Surrogate-model predictions

{"formula": "Im-3m W(111) on top of P63/mmc TaS2(0001)", "xc": "ML-r2SCAN+rVV10", "separation work [J m-2]": 2.42}
{"formula": "Cmcm TiSi2(021) on top of Cmce BaB2Se6(001)", "xc": "ML-r2SCAN+rVV10", "remark": "this method failed a lab check: work of separation", "separation work [J m-2]": 0.51}
{"formula": "P63/m Nb3S4(10-10) on top of P63/m Nb3Se4(10-10)", "xc": "ML-r2SCAN+rVV10", "separation work [J m-2]": 2.04}
{"formula": "Cr(110) on MgB-ended MgB2(10−14) (aluminium diboride structure)", "xc": "ML-r2SCAN+rVV10", "remark": "this method has passed no lab check, and failed one on pairs that react", "ideal work of separation (W_sep) [J m-2]": 3.18}
{"formula": "P63/mmc MoSe2(0001) on top of Pnna BiTaO4(010)", "xc": "ML-r2SCAN+rVV10", "separation work [J m-2]": 0.27}
{"formula": "P63/mmc Ta4AlC3(0001) on top of I4/mmm SrGa4(103)", "xc": "ML-r2SCAN+rVV10", "separation work [J m-2]": 3.13}
{"formula": "Pn-3m SiC2N4(110) on top of Fm-3m Li3Sb(110)", "xc": "ML-r2SCAN+rVV10", "separation work [J m-2]": 1.11}
{"formula": "P21/m TiS3(10-1) on top of P63/mmc Na3Sb(10-10)", "xc": "ML-r2SCAN+rVV10", "separation work [J m-2]": 0.54}
{"formula": "P-31m PbSb2O6(11-20) on top of P63/mmc K3Bi(0001)", "xc": "ML-r2SCAN+rVV10", "separation work [J m-2]": 0.97}
{"formula": "P63/mcm Zr5Ge3(0001) on P-3m1 MgBr2(0001)", "xc": "ML-r2SCAN+rVV10", "remark": "this method failed a lab check: work of separation", "separation work [J m-2]": 0.59}
{"formula": "Cmcm AgCuS(001) on top of Fm-3m ThO2(111)", "xc": "ML-r2SCAN+rVV10", "separation work [J m-2]": 0.94}
{"formula": "P63/mmc Ti2GaC(0001) on top of P63/mmc Lu(0001)", "xc": "ML-r2SCAN+rVV10", "separation work [J m-2]": 3.36}